amorphous silicon tantalum aluminum oxynitride (Si<sub>0.59</sub>Ta<sub>0.23</sub>Al<sub>0.18</sub>O<sub>1.012</sub>N<sub>0.675</sub>) / an ML model of a learned potential / mass per unit volume: 4.16 g/cm^3
amorphous Se<sub>0.71</sub>Te<sub>0.18</sub>Sb<sub>0.11</sub> / an ML model of a learned potential / mass per unit volume: 4.81 g/cm^3
amorphous Si51Ta37Sc12 oxide / an ML model of a learned potential / mass per unit volume: 4.21 g/cm^3
amorphous silicon tantalum zirconium oxynitride (Si<sub>0.79</sub>Ta<sub>0.14</sub>Zr<sub>0.07</sub>O<sub>1.831</sub>N<sub>0.159</sub>) / an ML model of a learned potential / mass per unit volume: 3.14 g/cm^3
amorphous yttrium titanium oxynitride (Y<sub>0.83</sub>Ti<sub>0.17</sub>O<sub>1.133</sub>N<sub>0.301</sub>) / an ML model of a learned potential / mass per unit volume: 4.82 g/cm^3
amorphous Se<sub>0.29</sub>S<sub>0.24</sub>Ge<sub>0.21</sub>Si<sub>0.17</sub>As<sub>0.09</sub> / an ML model of a learned potential / mass per unit volume: 3.32 g/cm^3
amorphous Al<sub>0.37</sub>Si<sub>0.26</sub>Mg<sub>0.22</sub>Sc<sub>0.15</sub>O<sub>1.52</sub> / an ML model of a learned potential / mass per unit volume: 2.86 g/cm^3
amorphous Te<sub>0.52</sub>S<sub>0.48</sub> / an ML model of a learned potential / mass per unit volume: 4.41 g/cm^3
amorphous germanium silicon scandium oxynitride (Ge<sub>0.38</sub>Si<sub>0.32</sub>Sc<sub>0.3</sub>O<sub>0.984</sub>N<sub>0.578</sub>) / an ML model of a learned potential / mass per unit volume: 3.57 g/cm^3
amorphous Se<sub>0.65</sub>As<sub>0.35</sub> / an ML model of a learned potential / mass per unit volume: 4.23 g/cm^3
amorphous aluminum silicon oxynitride (Al<sub>0.66</sub>Si<sub>0.34</sub>O<sub>0.835</sub>N<sub>0.557</sub>) / an ML model of a learned potential / mass per unit volume: 2.90 g/cm^3
amorphous Sr<sub>0.5</sub>Al<sub>0.44</sub>Si<sub>0.06</sub>O<sub>1.28</sub> / an ML model of a learned potential / mass per unit volume: 3.70 g/cm^3
amorphous silicon strontium titanium oxynitride (Si<sub>0.53</sub>Sr<sub>0.4</sub>Ti<sub>0.07</sub>O<sub>0.974</sub>N<sub>0.417</sub>) / an ML model of a learned potential / mass per unit volume: 3.54 g/cm^3
amorphous silicon lanthanum oxynitride (Si<sub>0.89</sub>La<sub>0.11</sub>O<sub>1.463</sub>N<sub>0.321</sub>) / an ML model of a learned potential / mass per unit volume: 2.89 g/cm^3
amorphous Se<sub>0.47</sub>Sb<sub>0.34</sub>Ga<sub>0.1</sub>As<sub>0.09</sub> / an ML model of a learned potential / mass per unit volume: 5.25 g/cm^3
amorphous Si31Se55Te14 / an ML model of a learned potential / mass per unit volume: 3.31 g/cm^3